Surrogate-model predictions

zinc-blende Si$_{0.5}$Ge$_{0.5}$, boron–iron complex ($\mathrm{B_{Si}}$–$\mathrm{Fe_{i}}$), ordered alloy structure / surrogate HSE06 (remark: shallow levels aren't counted) / E$_{c}$ − ε(−/0): 0.16 eV
Si, palladium–zinc complex ($\mathrm{Pd_{Si}}$–$\mathrm{Zn_{Si}}$) / ML-HSE06 (remark: shallow levels aren't counted) / E$_{c}$ − ε(−/0): 0.21 eV
bixbyite Y$_{2}$O$_{3}$, magnesium–iron complex ($\mathrm{Mg_{Y}}$–$\mathrm{Fe_{i}}$) / ML-estimated HSE06 (remark: shallow levels aren't counted) / E$_{c}$ − ε(+/2+): 3.89 eV
monoclinic ZrO$_{2}$, carbon–cobalt complex ($\mathrm{C_{Zr}}$–$\mathrm{Co_{i}}$) / ML-HSE06 (remark: shallow levels aren't counted) / E$_{c}$ − ε(4−/3−): 0.34 eV
diamond (C), carbon–nickel complex ($\mathrm{C_{i}}$–$\mathrm{Ni_{i}}$) / ML-predicted HSE06 (remark: shallow levels aren't counted) / E$_{c}$ − ε(2−/−): 0.11 eV
alpha-quartz SiO2 (space group P3221), Ge on Si's site next to interstitial Fe / estimated HSE06 (remark: shallow levels aren't counted) / E$_{c}$ − ε(0/+): 3.75 eV
β-Ga$_{2}$O$_{3}$, sulfur–copper complex ($\mathrm{S_{O}}$–$\mathrm{Cu_{i}}$) / ML-HSE06 (remark: shallow levels aren't counted) / E$_{c}$ − ε(2+/4+): 3.18 eV
wurtzite ZnO (space group P63mc), Cu on Zn's site next to interstitial Co / ML-predicted HSE06 (remark: shallow levels aren't counted) / E$_{c}$ − ε(+/2+): 1.34 eV
zinc-blende BN, oxygen–titanium complex ($\mathrm{O_{N}}$–$\mathrm{Ti_{B}}$) / ML-estimated HSE06 (remark: shallow levels aren't counted) / E$_{c}$ − ε(0/+): 1.92 eV
MgO, boron–zirconium complex ($\mathrm{B_{Mg}}$–$\mathrm{Zr_{Mg}}$) / ML-predicted HSE06 (remark: shallow levels aren't counted) / E$_{c}$ − ε(+/2+): 2.11 eV
Ge, lithium–lithium complex ($\mathrm{Li_{i}}$–$\mathrm{Li_{i}}$) / ML-HSE06 (remark: shallow levels aren't counted) / E$_{c}$ − ε(0/2+): 0.12 eV